Estimated by a model fitted to DFT

With ML-estimated r2SCAN+rVV10, we obtain for tetragonal Cu<sub>2</sub>CdSnS<sub>4</sub>(001) grown on cubic GaP(100) a work of separation of 1.17 J/m². Calculations on Al(001) on V-ended VB2(0001) (aluminium diboride structure) with ML-estimated r2SCAN+rVV10 (remark: this method has passed no lab check, and failed one on pairs that react) yield a work of separation of 4.35 J/m². With ML-estimated r2SCAN+rVV10, we obtain for orthorhombic BaCeO<sub>3</sub>(010) grown on cubic MgO(100) a work of separation of 0.68 J/m². With ML-estimated r2SCAN+rVV10, we obtain for hexagonal Ti<sub>2</sub>InN(0001) grown on TiSi<sub>2</sub>(001) [Fddd] a work of separation of 4.33 J/m². Calculations on hexagonal NiSb(0001) grown on cubic LaSb(100) with ML-estimated r2SCAN+rVV10 yield a work of separation of 2.22 J/m². With ML-estimated r2SCAN+rVV10, we obtain for cubic GaAs(110) grown on rhombohedral KLaTe<sub>2</sub>(11-20) a work of separation of 0.46 J/m². Calculations on P-31m Ta2N(0001) on Fd-3m LaPt2(111) with ML-estimated r2SCAN+rVV10 yield a work of separation of 3.81 J/m². Calculations on tetragonal NbAs(103) grown on orthorhombic RbO(011) with ML-estimated r2SCAN+rVV10 (remark: this method failed a lab check: work of separation) yield a work of separation of 0.53 J/m². Calculations on R-3c Ni3C(10-14) on Im-3m W(110) with ML-estimated r2SCAN+rVV10 yield a work of separation of 4.93 J/m². With ML-estimated r2SCAN+rVV10, we obtain for cubic TaC(100) grown on cubic MgSe<sub>2</sub>(110) (remark: this method failed a lab check: work of separation) a work of separation of 0.94 J/m². Calculations on trigonal La<sub>2</sub>O<sub>3</sub>(0001) grown on trigonal MgAl<sub>2</sub>C<sub>2</sub>(0001) with ML-estimated r2SCAN+rVV10 yield a work of separation of 1.04 J/m². Calculations on tetragonal K<sub>2</sub>MgH<sub>4</sub>(001) grown on hexagonal WS<sub>2</sub>(0001) with ML-estimated r2SCAN+rVV10 yield a work of separation of 0.29 J/m². With ML-estimated r2SCAN+rVV10, we obtain for rhombohedral Ni<sub>3</sub>S<sub>2</sub>(01-12) grown on cubic Fe(110) a work of separation of 3.28 J/m². Calculations on rhombohedral Ni<sub>3</sub>S<sub>2</sub>(10-11) grown on orthorhombic Pd<sub>3</sub>Te<sub>2</sub>(110) with ML-estimated r2SCAN+rVV10 yield a work of separation of 1.22 J/m². Calculations on orthorhombic PtGe<sub>2</sub>(110) grown on hexagonal WSe<sub>2</sub>(0001) with ML-estimated r2SCAN+rVV10 (remark: this method failed a lab check: work of separation) yield a work of separation of 0.33 J/m². With ML-estimated r2SCAN+rVV10, we obtain for C2/m TaTe2(20-1) on I4/mcm Mo2B(101) a work of separation of 1.75 J/m².